Surrogate-model predictions

monoclinic HfO2 (P21/c), Re on Hf's site next to interstitial Li by surrogate DFT-HSE06 (remark: shallow levels aren't counted) => transition level above valence band (+1/0) 4.45 eV